Neural-network predictions for known or invented materials (not simulated directly)

ML-DFT (r2SCAN) run on Sn₂LiAs₃ in Cc, Sn/Li site exchange, charge: 0 finished: close anti-site pair energy = 0.81 eV
ML-DFT (r2SCAN) run on Pt₂MnSe₆ in C2/m, Mn/Se site exchange, charge: 0 finished: close anti-site pair energy = 2.42 eV
ML-DFT (r2SCAN) run on Ir₆RhFe₂ in P1̄, Fe/Rh site exchange, charge: 0 finished: close anti-site pair energy = -0.15 eV
ML-DFT (r2SCAN) run on Ga₃ScLu₂O₉ in P6₃cm, Sc/Ga site exchange, charge: 0 finished: close anti-site pair energy = 0.31 eV